Estimates, from a fitted model

Columns: ML-estimated thermal conductivity [W/(m K)]; ML-estimated enthalpy of formation from the elements [eV/atom]; ML-estimated highest phonon frequency [cm⁻¹]; ML-estimated bulk modulus [GPa]
SnAs₄S₇ is 1.27 -0.24 390 20
YB₁.₇₇Se₄.₁₃ is 2.54 -0.91 730 49
Pb₃Tl₉CsBr₁₆ is 0.250 -0.99 124 16
BiGaNaAsO₆ is 1.80 -1.75 881 75
Cs12Sb4S13 is 0.60 -1.16 349 14
I-43m K3VSe4 is 0.85 -1.14 369 18
In₂Se₃S₁₂ is 1.15 -0.20 446 14
CoPS₄ is 4.25 -0.41 604 30
LuNa₃Cl₆ is 1.33 -2.31 280 21
VDy₃O₇ is 1.39 -3.51 839 140
LuAg₀.₂₅Cu₀.₇₅Si is 9.7 -0.64 328 110
Tl₃AsTe₃ is 0.374 -0.22 191 18
Cu₂CsBO₃F₂ is 1.92 -2.00 1362 39
PrLi₃Sb₂ is 2.11 -0.92 332 45
Ag0.01Ti1.99InC is 41.6 -0.73 626 140
GaNa₅Te₄ is 0.90 -0.91 226 21
TePOF is 2.13 -1.55 1215 12
O₇ScSn₂Yb is 2.99 -2.87 783 190
InSbO₃ is 3.52 -1.66 673 59
S₀.₃₈Se₀.₆₂ is 1.65 0.00 361 12
Zr₀.₈Ti₀.₂CoSb is 11.6 -0.76 270 130
CoTmSb is 2.38 -0.74 231 110
NiGa₂Se₄ (C2/m, #12) is 3.66 -0.65 314 39
LiLaO₂ is 2.91 -3.13 564 100